Neural-network predictions for materials that may not exist (not calculations).

When NpMg2N3 in #36 is calculated with ML-G0W0 with spin-orbit coupling, the predicted band gap is 1.94 eV.

When the silicon vacancy (V_Si) in SrSiS3 in #2 (at the defect's most favorable μ limit) is calculated with ML-r2SCAN with HSE06 band edges (remark: further charges may be stable), the formation energy with Fermi level in mid gap is 1.28 eV.

We ran ML-r2SCAN+rVV10 on a (11-22)-oriented ZnO surface in #186 and found that its surface energy is 1.54 J/m².

When a (100)-oriented PtMo surface in #123 is calculated with ML-r²SCAN, the adsorption energy of H2O by r2SCAN is -0.72 eV.

We ran ML-r²SCAN on amorphous Ti54N25Hf21 (remark: a learned potential made the glass) and found that its density is 7.42 g/cm³.

When TaCa2N3 in #186 is calculated with ML-r²SCAN, the bulk modulus is 91 GPa.

We ran ML-HSE06 on a learned potential's paths on diffusion of interstitial oxygen in orthorhombic perovskite MnLaO3 (ion charge: -2, path: the easiest) and found that its migration barrier is 0.54 eV.

When amorphous SiTeZrOxNy (Si:Te:Zr = 56:28:16, O:N = 65:35) is calculated with ML-r2SCAN+rVV10 (remark: a learned potential made the glass), the density is 4.01 g/cm³.

We ran ML-r²SCAN on Y2Zn2O5 in Pna21 and found that its predicted band gap is 2.68 eV.

When a (001)-oriented SnKPS4 surface in #4 is calculated with ML-r²SCAN, the surface energy is 0.12 J/m².

We ran ML-r2SCAN+rVV10 on Cs4AuHCl2 in P2/m and found that its mean electron mass is 0.64 electron masses.

When Ag3Nd4RbS8 in #115 is calculated with ML-HSE, the electronic permittivity is 5.97.

We ran ML-HSE on the oxygen vacancy (V_O) in P2O5 in #19 (remark: further charges may be stable) and found that its transition level above valence band (+1/0) is 2.59 eV.

When Ca4AgSbAsPd in #38 is calculated with ML-r2SCAN, quasi-harmonic to first order, the mean linear thermal expansion at 300 K by r2SCAN is 16.2 10⁻⁶/K.

We ran ML-r2SCAN+rVV10 with HSE06 band edges on 1L-MoSe2 in contact with purple plague (111) (remark: this method failed a lab check) and found that its electron barrier is 0.64 eV.

When HfIn4Se8 in #160 is calculated with ML-HSE, the predicted band gap is 1.02 eV.

When Au5PbMo2Ga16Mn2 in #221 is calculated with ML-r²SCAN, the energy of formation is -0.13 eV per atom.

When amorphous Sb10Te56As34 is calculated with ML-r2SCAN+rVV10 (remark: a learned potential made the glass), the formation energy is 0.10 eV/atom.

We ran ML-r2SCAN+rVV10 on CsPa6Te2 in I4/mmm and found that its shear modulus is 29.1 GPa.

When Ir4Fe3Zn3Mn3Ta3 in #139 is calculated with ML-r²SCAN, the predicted band gap is 0.00 eV.

We ran ML-r2SCAN with HSE06's shift on Hf0.52Si0.48O1.63N0.24 glass (remark: a learned potential made the glass; this method failed a lab check) and found that its predicted Tauc gap is 4.81 eV.

When C2H5ICuO4 in #14 is calculated with ML-r2SCAN+rVV10, the hole mass is 5.6 m_e.

We ran ML-r²SCAN on Hf15In16PO56 in #166 and found that its predicted band gap is 0.00 eV.

We ran ML-r2SCAN+U on TaScFeO5 in #9 and found that its energy of formation is -3.02 eV per atom.